Wherever a method is named below, the value is a machine-learned estimate of what it would give, not a calculation or measurement. Some random noise has been added.

With estimated HSE06, the binding energy of the complex for neutral pair from neutral constituents (isolated defects minus complex) for interstitial O next to interstitial W in diamond-cubic Ge (Fd-3m) is about 0.3 eV.
The estimated HSE06 functional places the incremental binding energy (separate cluster and interstitial minus the combined complex, all neutral) for Li at an interstitial site attached to the vacancy-dopant cluster N4V in α-Ge at about 2.0 eV.
Estimated HSE06 pairing energy for neutral pair from neutral constituents (energy cost of separating the pair) for La on Si's site next to Pd on Ge's site in zinc-blende SiGe (F-43m, an ordered alloy): about 2.1 eV.
The table lists the estimated HSE06 association energy (neutral defects, energy cost of separating the pair) for the In$_\text{Si}$–Nb$_\text{Si}$ pair in Si as 1.94 eV.
The predicted binding energy (positive if they attract) (between neutral defects) for vanadium on Si's site next to interstitial Ru in zinc-blende SiGe (F-43m, an ordered alloy), using estimated HSE06, is 1.32 eV.
For the dopant-decorated vacancy GaSe3V in diamond-cubic germanium (Fd-3m, no. 227) (remark: all defects neutral), estimated HSE06 gives the total cluster binding energy as about 6.7 eV.
Entry for Cu on Si's site next to interstitial O in diamond cubic Si (Fd-3m): estimated HSE06 binding energy for neutral pair from neutral constituents (energy cost of separating the pair) = about 0.63 eV.
In the case of one Pt atom in an interstitial position bound to a vacancy decorated with two S on adjacent substitutional sites in diamond-cubic Ge (Fd-3m) (remark: all defects neutral), the interstitial-to-cluster binding energy from estimated HSE06 is 2.46 eV.
The estimated HSE06 functional places the total cluster binding energy for a vacant site bordered by one S and three Zn in substitutional positions in α-germanium (remark: all defects neutral) at 4.76 eV.
Density functional theory with estimated HSE06 puts the binding energy of the complex (neutral defects, isolated defects minus complex) for the (Co_Si–W_i) defect complex in zinc-blende Si0.5Ge0.5 (F-43m, ordered mixed crystal) at 2.62 eV.
Evaluating the Eb for neutral defects (energy cost of separating the pair) for the Nb-Na pair (Nb_i–Na_i) in Si with estimated HSE06 gives 1.1 eV.
For a Cu-for-Ge substitution next to an Al interstitial defect (Cu<sub>Ge</sub>–Al<sub>i</sub>) in zinc-blende Si<sub>0.5</sub>Ge<sub>0.5</sub> (alloy in an ordered configuration), the E<sub>bind</sub> for neutral pair from neutral constituents (isolated defects minus complex) expected from estimated HSE06 is 3.0 eV.
Our estimated HSE06 estimate of the pair binding energy for neutral defects (> 0 is attractive) for interstitial Cr next to interstitial Nb in diamond cubic Si (Fd-3m) is 0.6 eV.
